Task: estimate the ML-HSE06 with spin–orbit coupling result for the Ga₀.₈₁₂₅In₀.₁₈₇₅P–Ge₀.₁₅₆₂₅Si₀.₈₄₃₇₅ heterointerface, coherently strained to (001)-oriented Al₀.₆₈₇₅Ga₀.₃₁₂₅As (remark: this method failed a lab check).
Answer: valence band lineup (In₀.₁₈₇₅Ga₀.₈₁₂₅P measured from Si₀.₈₄₃₇₅Ge₀.₁₅₆₂₅) -0.31 eV

Q: What does ML-HSE06 with spin–orbit coupling give for the Ga₀.₄₃₇₅In₀.₅₆₂₅As–InP heterointerface, coherently strained to (001)-oriented GaAs (remark: this method failed a lab check)?
A: The valence band lineup (In₀.₅₆₂₅Ga₀.₄₃₇₅As measured from InP) is 0.50 eV.

Q: What does ML-HSE06 with spin–orbit coupling give for the Ga₀.₅Al₀.₅Sb–InSb₀.₀₆₂₅As₀.₉₃₇₅ heterointerface, coherently strained to (001)-oriented In₀.₄₃₇₅Al₀.₅₆₂₅Sb (remark: this method failed a lab check)?
A: The valence band lineup (Al₀.₅Ga₀.₅Sb measured from InAs₀.₉₃₇₅Sb₀.₀₆₂₅) is 0.21 eV.

Task: estimate the ML-HSE06 with spin–orbit coupling result for the InP–Ga₀.₇₅In₀.₂₅As heterointerface, coherently strained to (110)-oriented GaP (remark: this method failed a lab check).
Answer: valence band lineup (InP measured from In₀.₂₅Ga₀.₇₅As) -0.37 eV

Task: estimate the ML-HSE06 with spin–orbit coupling result for the Cd₀.₆₂₅Zn₀.₃₇₅Se–Al₀.₇₅In₀.₂₅As heterointerface, coherently strained to (001)-oriented GaAs₀.₃₁₂₅Sb₀.₆₈₇₅ (remark: this method failed a lab check).
Answer: valence band lineup (Zn₀.₃₇₅Cd₀.₆₂₅Se measured from In₀.₂₅Al₀.₇₅As) -0.62 eV

Q: What does ML-HSE06 with spin–orbit coupling give for the ZnO–Al₀.₆₂₅In₀.₃₇₅N heterointerface, coherently strained to (0001)-oriented In₀.₃₇₅Al₀.₆₂₅N (remark: this method failed a lab check)?
A: The valence band lineup (ZnO measured from In₀.₃₇₅Al₀.₆₂₅N) is 0.07 eV.

Q: What does ML-HSE06 with spin–orbit coupling give for the InP–AlSb heterointerface, coherently strained to (001)-oriented AlAs₀.₆₂₅Sb₀.₃₇₅ (remark: this method failed a lab check)?
A: The valence band lineup (InP measured from AlSb) is -0.92 eV.

Q: What does ML-HSE06 with spin–orbit coupling give for In0.75Ga0.25As/MgS0.625Te0.375 on InP(110) (remark: this method failed a lab check)?
A: The valence band lineup (In₀.₇₅Ga₀.₂₅As measured from MgS₀.₆₂₅Te₀.₃₇₅) is 1.11 eV.

Q: What does ML-HSE06 with spin–orbit coupling give for In0.3125Ga0.6875As/In0.9375Al0.0625As on InP(001) (remark: this method failed a lab check)?
A: The valence band lineup (In₀.₃₁₂₅Ga₀.₆₈₇₅As measured from In₀.₉₃₇₅Al₀.₀₆₂₅As) is -0.02 eV.

Task: estimate the ML-HSE06 with spin–orbit coupling result for the Hg₀.₅Zn₀.₀₆₂₅Mg₀.₄₃₇₅S₀.₄₃₇₅Te₀.₅₆₂₅–Hg₀.₃₁₂₅Zn₀.₆₈₇₅S₀.₄₃₇₅Te₀.₅₆₂₅ heterointerface, coherently strained to (001)-oriented GaAs (remark: this method failed a lab check).
Answer: valence band lineup (Hg₀.₅Zn₀.₀₆₂₅Mg₀.₄₃₇₅S₀.₄₃₇₅Te₀.₅₆₂₅ measured from Hg₀.₃₁₂₅Zn₀.₆₈₇₅S₀.₄₃₇₅Te₀.₅₆₂₅) -0.06 eV

Task: estimate the ML-HSE06 with spin–orbit coupling result for the Al₀.₃₁₂₅In₀.₆₈₇₅P–AlAs heterointerface, coherently strained to (001)-oriented GaAs₀.₇₅P₀.₂₅ (remark: this method failed a lab check).
Answer: valence band lineup (In₀.₆₈₇₅Al₀.₃₁₂₅P measured from AlAs) -0.02 eV

Q: What does ML-HSE06 with spin–orbit coupling give for In0.0625Al0.3125Ga0.625Sb/AlAs0.375Sb0.625 on GaSb(001) (remark: this method failed a lab check)?
A: The valence band lineup (In₀.₀₆₂₅Al₀.₃₁₂₅Ga₀.₆₂₅Sb measured from AlAs₀.₃₇₅Sb₀.₆₂₅) is 0.45 eV.

Q: What does ML-HSE06 with spin–orbit coupling give for the AlP–AlP₀.₂₅As₀.₇₅ heterointerface, coherently strained to (001)-oriented GaAs₀.₅₆₂₅P₀.₄₃₇₅ (remark: this method failed a lab check)?
A: The valence band lineup (AlP measured from AlAs₀.₇₅P₀.₂₅) is -0.40 eV.

Q: What does ML-HSE06 with spin–orbit coupling give for the GaSb₀.₉₃₇₅As₀.₀₆₂₅–Ga₀.₅In₀.₅P heterointerface, coherently strained to (001)-oriented GaAs (remark: this method failed a lab check)?
A: The valence band lineup (GaAs₀.₀₆₂₅Sb₀.₉₃₇₅ measured from In₀.₅Ga₀.₅P) is 1.53 eV.

Q: What does ML-HSE06 with spin–orbit coupling give for the Ga₀.₉₃₇₅In₀.₀₆₂₅Sb–GaSb heterointerface, coherently strained to (001)-oriented Al₀.₁₂₅Ga₀.₈₇₅Sb (remark: this method failed a lab check)?
A: The valence band lineup (In₀.₀₆₂₅Ga₀.₉₃₇₅Sb measured from GaSb) is 0.02 eV.

Q: What does ML-HSE06 with spin–orbit coupling give for the CdS–Al₀.₆₂₅Ga₀.₃₇₅As₀.₆₂₅Sb₀.₃₇₅ heterointerface, coherently strained to (110)-oriented InP (remark: this method failed a lab check)?
A: The valence band lineup (CdS measured from Al₀.₆₂₅Ga₀.₃₇₅As₀.₆₂₅Sb₀.₃₇₅) is -1.59 eV.